Surrogate-model predictions

Within ML-r2SCAN+rVV10, Nb (110)/MoB (110) (remark: this method has passed no lab check, and failed one on pairs that react) is found to have a separation work of 4.36 J/m². a film of rhombohedral NiS (10-11) on hexagonal Ru7B3 (10-10) was studied in ML-r2SCAN+rVV10, where its ideal work of separation (W_sep) equals 2.88 J/m². Within ML-r2SCAN+rVV10, a film of hexagonal SrP (10-10) on orthorhombic RbO (001) is found to have an ideal work of separation (W_sep) of 0.24 J/m². Within ML-r2SCAN+rVV10, CoAl (110)/Ti2N (101) (remark: this method has passed no lab check, and failed one on pairs that react) is found to have a separation work of 3.11 J/m². Within ML-r2SCAN+rVV10, a film of cubic Cs2ZrCl6 (100) on orthorhombic Ca2Ge (001) is found to have an ideal work of separation (W_sep) of 0.45 J/m². a film of cubic ErSb (100) on tetragonal CuAlTe2 (001) was studied in ML-r2SCAN+rVV10 (remark: this method failed a lab check: work of separation), where its ideal work of separation (W_sep) equals 0.71 J/m². Fd-3m C(111) on R-3m MgB9N(0001) was studied in ML-r2SCAN+rVV10, where its ideal work of separation (W_sep) equals 4.96 J/m². Fm-3m Pt(111) on Pm-3m SrHg(100) was studied in ML-r2SCAN+rVV10, where its ideal work of separation (W_sep) equals 3.17 J/m². Within ML-r2SCAN+rVV10, Pm-3m ScPt3(110) on P63/mmc K3Bi(10-10) (remark: this method failed a lab check: work of separation) is found to have an ideal work of separation (W_sep) of 1.48 J/m². a film of cubic FeCo (110) on tetragonal MnF2 (100) was studied in ML-r2SCAN+rVV10 (remark: this method failed a lab check: work of separation), where its ideal work of separation (W_sep) equals 0.96 J/m². a film of cubic ZnSe (111)B on rhombohedral La2GeI2 (0001) was studied in ML-r2SCAN+rVV10, where its ideal work of separation (W_sep) equals 0.27 J/m². Within ML-r2SCAN+rVV10, a film of cubic HoTl (110) on tetragonal Ni3P (110) is found to have an ideal work of separation (W_sep) of 2.7 J/m². Within ML-r2SCAN+rVV10, a film of monoclinic TaSe3 (10-1) on rhombohedral Bi2Se3 (0001) (remark: this method failed a lab check: work of separation) is found to have an ideal work of separation (W_sep) of 0.21 J/m². Within ML-r2SCAN+rVV10, C2/m Sb2AsS2(20-1) on Pbcm CaNb2O4(010) is found to have an ideal work of separation (W_sep) of 0.92 J/m². a film of hexagonal TaS2 (0001) on hexagonal NbSe2 (0001) was studied in ML-r2SCAN+rVV10, where its ideal work of separation (W_sep) equals 0.38 J/m². a film of tetragonal MgAs4 (101) on cubic BaO (100) was studied in ML-r2SCAN+rVV10, where its ideal work of separation (W_sep) equals 0.73 J/m². Within ML-r2SCAN+rVV10, a film of monoclinic GdTaO4 (11-1) on monoclinic InTaO4 (11-1) is found to have an ideal work of separation (W_sep) of 2.16 J/m². a film of orthorhombic ZrTe5 (010) on TiSi2 (021) (Cmcm) was studied in ML-r2SCAN+rVV10, where its ideal work of separation (W_sep) equals 0.61 J/m². Within ML-r2SCAN+rVV10, a film of orthorhombic ZrSi2 (010) on orthorhombic GdGaO3 (100) (remark: this method failed a lab check: work of separation) is found to have an ideal work of separation (W_sep) of 1.93 J/m². a film of cubic HfRu (100) on trigonal MgBr2 (0001) was studied in ML-r2SCAN+rVV10 (remark: this method failed a lab check: work of separation), where its ideal work of separation (W_sep) equals 0.68 J/m². Within ML-r2SCAN+rVV10, R-3m Sb2Te3(0001) on Fm-3m SrCl2(111) is found to have an ideal work of separation (W_sep) of 0.19 J/m². Within ML-r2SCAN+rVV10, a film of tetragonal AgGaS2 (101) on orthorhombic Sr2Ta2O7 (010) is found to have an ideal work of separation (W_sep) of 0.48 J/m². a film of cubic SrPd2 (100) on cubic Li (110) was studied in ML-r2SCAN+rVV10, where its ideal work of separation (W_sep) equals 1.88 J/m². a film of cubic LuMg (111) on trigonal Ti6O (0001) was studied in ML-r2SCAN+rVV10, where its ideal work of separation (W_sep) equals 2.99 J/m².